Estimates, from a fitted model

Columns: ML-estimated C12 [gigapascals]; ML-estimated Debye temperature Θ_D [K]; ML-estimated enthalpy of formation [eV/atom]; ML-estimated volume per atom V₀ [Å³]
CdClF | 41 240 -1.89 17.98
SeCl₆ | 5.1 150 -0.31 27.6
Mo₃Sb₆.₆Te₀.₄ | 74 290 -0.11 22.2
Os₀.₂₃Mo₀.₇₇ (space group P6₃/mmc, no. 194) | 180 400 0.00 15.28
Co₂.₅Mo₁₀.₅ | 190 400 0.02 14.69
Br₃Ga₀.₂Yb₀.₈ | 7.8 130 -1.82 32.9
Ca₃Ho₂H₆S₉ | 30 300 -1.41 18.17
HfO0.4925B1.4775 | 130 580 -1.55 10.37
LiTb₂BO₅ | 77 440 -3.35 11.39
Co3H | 140 460 -0.01 8.77
Y0.6Ga0.4F3 (space group R-3c) | 19 370 -3.83 15.12
Lu2Te2O7 | 49 290 -2.44 14.42
CrCoCu (space group Fm-3m) | 130 440 0.09 11.79
Tl₀.₉₅In₀.₀₅ | 34 81 0.01 28.5
Mo₃Sb₂.₅₄Se₄.₄₆ | 44 240 -0.50 21.8
Ce₀.₉Ca₀.₁ | 14 140 -0.07 35.1